{"formula": "SnRuZnH", "sg": "#62", "xc": "ML-r2SCAN", "cohesive energy [eV/atom]": 3.38}
{"formula": "Be3Mn4Mg3Hf2O18", "sg": "#5", "xc": "ML-r2SCAN+U", "estimated least direct gap [eV]": 2.16}
{"formula": "RaSc2O(BO3)2", "sg": "R32", "case": "neutral O vacancy", "xc": "ML-r2SCAN", "change of the net moment by a vacancy [μB]": -0.002}
{"formula": "Ga2S3 (gallium(III) sulfide)", "sg": "#148", "xc": "ML-r2SCAN", "Debye temperature of the mean phonon frequency [K]": 413}
{"formula": "IrPdMg", "sg": "#85", "xc": "ML-r2SCAN", "density [g/cm³]": 11.5}
{"formula": "Zr3SiS6", "sg": "R-3", "xc": "ML-r2SCAN", "reflectance (633 nm) [%]": 26.6}
{"formula": "P63/mmc Ti2GaN(0001) on P-62m Pd2Si(0001)", "xc": "ML-r2SCAN+rVV10", "contact potential [eV]": 0.28}
{"formula": "Sb2Te2S", "sg": "R-3m", "xc": "ML-r2SCAN+rVV10", "electron mass (along c) [m_e]": 0.246}
{"formula": "Pt9TiSi2", "sg": "#123", "xc": "ML-r2SCAN", "interband ε2 (0.5 eV)": 22.1}
{"formula": "Li2Ta3ZnCu3", "sg": "Cmc21", "xc": "ML-r2SCAN", "elastic constant (C44) [GPa]": 68.2}
{"formula": "Li3Sb", "sg": "P6/mmm", "xc": "ML-r2SCAN", "hole density of states mass [m_e]": 1.44}
{"formula": "K3AsO4", "sg": "#31", "xc": "ML-r2SCAN with spin–orbit coupling", "valence spin splitting [meV]": 0.00}